# Machine-learning estimates for materials that may not exist

| formula | space group | system | theory | remark | result |
|---|---|---|---|---|---|
| CuAu(101) on MgO(001) (rock salt type) | - | - | ML-r2SCAN+rVV10 | this method failed a lab check | W_sep 0.75 J/m2 |
| Ni₂CdP₂O₈ | P2₁/c, #14 | - | ML-r2SCAN+U, with HSE06's ε∞ | - | low-frequency dielectric constant 8.2 |
| Mg₄Pd₅Zn intermetallic | P4/mmm, #123 | - | ML-DFT-r2SCAN | - | plasma energy 6.43 eV |
| a-Ga₁₀Ge₂₆Si₉Se₅₅ (at.%) | - | - | ML-r2SCAN+D3 | a learned potential made the glass | ΔEf -0.28 eV per atom |
| amorphous Si85Al10Ca5 oxynitride with 60% N | - | - | ML-r2SCAN+rVV10 | a learned potential made the glass | mass per unit volume 2.86 g/cm3 |
| lanthanum zinc germanide LaZn₂Ge₂ | Cmcm, #63 | - | ML-DFT-r2SCAN | - | estimated band-gap energy 0.00 eV |
| thallium rhodium oxide Tl₂Rh₂O₇ | P2/m, #10 | (100) surface plane | ML-DFT-r2SCAN | - | surface formation energy 0.99 J/m2 |
| a-(In₂O₃)₀.₄₉₃(ZnO)₀.₃₈₈(TiO₂)₀.₁₁₉ | - | - | ML-DFT-r2SCAN | a learned potential made the glass | ε(0) 16.6 |
| amorphous Ge45Zr30Pb25 oxide | - | - | ML-DFT-r2SCAN | a learned potential made the glass | ε(0) 14.5 |
| ThY₆SrON₇ | P4/mmm, #123 | - | ML-r2SCAN+rVV10 | - | incompressibility 164 GPa |
| lanthanum palladium telluride La₂Pd₂Te | P4/mbm, #127 | - | ML-r2SCAN+rVV10 | - | modulus of rigidity (G) 23.6 GPa |
| K8SnSb4 | Fd-3m | neutral Sb vacancy, Sb-rich | ML-r2SCAN+rVV10 | - | defect formation enthalpy ΔHf 1.90 eV |